KTa0.5Sb0.5O3/Ca0.5Pb0.5ZrO3 on Sr0.5Pb0.5TiO3(001) was studied in an ML model of a dielectric-dependent hybrid + spin-orbit coupling (remark: this method failed a lab check), where its conduction band lineup (Ca0.5Pb0.5ZrO3 measured from KTa0.5Sb0.5O3) equals 0.54 eV.

Within an ML model of a dielectric-dependent hybrid + spin-orbit coupling, the SrHfxGe1−xO3 (x = 0.25)/AgNbxSb1−xO3 (x = 0.75) heterojunction on AgTaO3(001) (remark: this method failed a lab check) is found to have a conduction band lineup (AgNb0.75Sb0.25O3 measured from SrHf0.25Ge0.75O3) of -1.46 eV.

the PbHfxSn1−xO3 (x = 0.75)/PbSnO3 heterojunction on LaScO3(001) was studied in an ML model of a dielectric-dependent hybrid + spin-orbit coupling (remark: this method failed a lab check), where its conduction band lineup (PbSnO3 measured from PbHf0.75Sn0.25O3) equals -0.55 eV.

Within an ML model of a dielectric-dependent hybrid + spin-orbit coupling, the SrZrxGe1−xO3 (x = 0.25)/SrHfO3 heterojunction on SrHf0.5Ti0.5O3(001) (remark: this method failed a lab check) is found to have a conduction band lineup (SrHfO3 measured from SrZr0.25Ge0.75O3) of 1.56 eV.

Within an ML model of a dielectric-dependent hybrid + spin-orbit coupling, PbTiO3/SrGeO3 on GdScO3(001) (remark: this method failed a lab check) is found to have a conduction band lineup (SrGeO3 measured from PbTiO3) of -1.27 eV.

Within an ML model of a dielectric-dependent hybrid + spin-orbit coupling, the β-Al1.25In0.25Ga0.5O3/β-AlxIn1−xGaO3 (x = 0.75) heterojunction on β-In0.5Ga1.5O3(010) (remark: this method failed a lab check) is found to have a conduction band lineup (β-Al0.75In0.25GaO3 measured from β-Al1.25In0.25Ga0.5O3) of -0.20 eV.

Within an ML model of a dielectric-dependent hybrid + spin-orbit coupling, the SrxPb1−xSnO3 (x = 0.5)/LaInO3 heterojunction on PrScO3(001) (remark: this method failed a lab check) is found to have a conduction band lineup (LaInO3 measured from Sr0.5Pb0.5SnO3) of 1.29 eV.

the β-Al0.25In0.5Ga1.25O3/β-Ga2O3 heterojunction on β-Ga2O3(001) was studied in an ML model of a dielectric-dependent hybrid + spin-orbit coupling (remark: this method failed a lab check), where its conduction band lineup (β-Ga2O3 measured from β-Al0.25In0.5Ga1.25O3) equals 0.20 eV.

Within an ML model of a dielectric-dependent hybrid + spin-orbit coupling, LaAl0.25Sc0.75O3/Ba0.5Pb0.5HfO3 on Ba0.5Ca0.5HfO3(001) (remark: this method failed a lab check) is found to have a conduction band lineup (Ba0.5Pb0.5HfO3 measured from LaAl0.25Sc0.75O3) of -1.53 eV.

Within an ML model of a dielectric-dependent hybrid + spin-orbit coupling, β-Al1.25In0.25Ga0.5O3/β-Al0.25Ga1.75O3 on β-Al0.75Ga1.25O3(010) (remark: this method failed a lab check) is found to have a conduction band lineup (β-Al0.25Ga1.75O3 measured from β-Al1.25In0.25Ga0.5O3) of -0.48 eV.

β-Al1.5Ga0.5O3/β-Al1.25In0.25Ga0.5O3 on β-Al1.25Ga0.75O3(001) was studied in an ML model of a dielectric-dependent hybrid + spin-orbit coupling (remark: this method failed a lab check), where its conduction band lineup (β-Al1.25In0.25Ga0.5O3 measured from β-Al1.5Ga0.5O3) equals -0.76 eV.

the KNbxSb1−xO3 (x = 0.75)/NaTaxSb1−xO3 (x = 0.25) heterojunction on YGaO3(001) was studied in an ML model of a dielectric-dependent hybrid + spin-orbit coupling (remark: this method failed a lab check), where its conduction band lineup (NaTa0.25Sb0.75O3 measured from KNb0.75Sb0.25O3) equals 0.81 eV.